Neural-network predictions (not calculations).

With ML-r2SCAN meta-GGA, we obtain for CdTi3S6 (R-3) (remark: without LO-TO splitting) a top zone-centre optical mode of 383 cm^-1.

Calculations on tetragonal Sr3Ti2O7(001) on top of orthorhombic Bi2S3(100) with ML-r2SCAN+rVV10 (remark: this method failed a lab check) yield an interfacial work of separation of 0.38 J m-2.

With ML-r2SCAN+rVV10, we obtain for Ba2MgCl6 (P-3) a bulk modulus B of 38.2 GPa.

With ML-DD-RSH-CAM, we obtain for the V_Zn defect in ZnTm2Se2S2 (P2) (remark: further charges may be stable; 4f levels left out) an ε(-/0) − E_v of 0.70 eV.

With ML-r2SCAN meta-GGA, we obtain for a (010)-oriented Nb4TlGaO11 surface (Cc) a surface energy of 0.86 J m-2.

With ML-HSE06 hybrid DFT, we obtain for a (001)-oriented SrY2Si2O7F2 surface (P-1) (from the bulk band edges) an IP of 7.35 eV.

With ML-r2SCAN+rVV10, we obtain for rhombohedral PdCoO2(0001) on top of cubic LaAlO3(110) (remark: this method failed a lab check) an interfacial work of separation of 2.31 J m-2.

With an ML model of a dielectric-dependent hybrid + SOC, we obtain for Ba0.5Sr0.5HfO3/NaNbO3 on LaAl0.5Y0.5O3(001) (remark: this method failed a lab check) a hole barrier from Ba0.5Sr0.5HfO3 into NaNbO3 of -0.40 eV.

With ML-r2SCAN meta-GGA, we obtain for LaSbON2 (P2_1/c) an effective hole mass of 1.60 m_e.

Calculations on HfSiO4 covered by TlRe with ML-r2SCAN meta-GGA (remark: a learned potential made the glass; this method failed a lab check) yield a gate electrode EWF of 4.11 eV.

Calculations on La5Ta2O12 (C2) (at 300 kelvin) with ML-r2SCAN+U yield an isotopically pure lattice thermal conductivity of 4.3 W/mK.

Calculations on a-Sb17Te28Se55 (at.%) with ML-r2SCAN+rVV10 (remark: a learned potential made the glass) yield a formation energy per atom of -0.01 eV atom⁻¹.

Calculations on the RuAl/Si(100) metal-semiconductor junction, with segregated Al with ML-r2SCAN meta-GGA yield an interface energy per unit area of 0.13 J m-2.

Calculations on InP/GaAs1−xSbx (x = 0.4375), strained to InP (110) with ML-HSE06 + SOC (remark: this method failed a lab check) yield an electron barrier from InP into GaAs0.5625Sb0.4375 of 0.07 eV.

With ML-HSE06 on a learned potential's paths, we obtain for V_Li migration in Li2ZnPtS4 (I-4) (ion charge: 1, path: the easiest) a migration barrier of 0.65 eV.

With ML-r2SCAN meta-GGA, we obtain for Ba4Ca2Ga3O4F12 (P2_1) an electron band mass of 1.37 m_e.

Calculations on wurtz-stannite Ag2CdSiS4 with ML-HSE06 hybrid DFT yield a high-frequency dielectric constant of 5.37.

With ML-r2SCAN meta-GGA, we obtain for Ba2TeClF5 (R3) a bulk modulus B of 34.0 GPa.

Calculations on interstitial Ca in Ca3Te2Se (Immm) with ML-DD-RSH-CAM (remark: further charges may be stable) yield an ε(0/+) − E_v of 2.65 eV.

With ML-HSE06 + SOC, we obtain for ZnSe1−xTex (x = 0.0625)/Ge, strained to Si0.75Ge0.25 (001) (remark: this method failed a lab check) a hole barrier from ZnSe0.9375Te0.0625 into Ge of -1.34 eV.

Calculations on NdUTl2Cd3Se7 (P2_1) with ML-r2SCAN+rVV10 yield an effective hole mass of 4.1 m_e.

With ML-r2SCAN+rVV10, we obtain for I41/a BaWO4(101) on Fm-3m Rb2Se(110) (remark: this method failed a lab check) an interfacial work of separation of 0.58 J m-2.

With ML-HSE06 hybrid DFT, we obtain for BaNi3P2O8(OLi)2 (R-3m) a predicted E_gap of 4.92 eV.

Calculations on the S_i defect in ordered Mg0.5Hg0.5S (P3m1) with ML-HSE06 hybrid DFT (remark: further charges may be stable) yield an ε(0/+) − E_v of 0.56 eV.

With ML-r2SCAN+rVV10, we obtain for LaCuS2 (P2_1/c) (remark: without LO-TO splitting) a top zone-centre optical mode of 316 cm^-1.

Calculations on Na2MgFe2Si4 (P6_3/mmc) with ML-r2SCAN, quasi-harmonic to first order yield an average linear CTE at 300 K (r2SCAN) of 16.6 10⁻⁶/K.

Calculations on amorphous La48S36Se16 with ML-r2SCAN+rVV10 (remark: a learned potential made the glass) yield a formation energy per atom of -2.08 eV atom⁻¹.

With an ML model of the study of a defect (r2SCAN+rVV10, against HSE06's band edges), we obtain for interstitial H in GeP (C2/m) (remark: further charges may be stable) a ΔH_f of the defect at E_F = E_VBM + E_g/2 in its most favorable growth limit of 1.54 eV.

With ML-r2SCAN+D3, we obtain for amorphous Sb31Si69 (remark: a learned potential made the glass) a formation energy per atom of -0.16 eV atom⁻¹.

With ML-r2SCAN+rVV10, we obtain for trigonal TiTe2(0001) on top of orthorhombic ScGe2(021) (remark: this method failed a lab check) an interfacial work of separation of 0.51 J m-2.

With ML-DFT (PBEsol), we obtain for a (111)-oriented Li2MnAlCuPd3 surface (P4/mmm) a work function of 3.82 eV.

With ML-r2SCAN meta-GGA, we obtain for ScLiAs2 (R3m) a G of 33.5 GPa.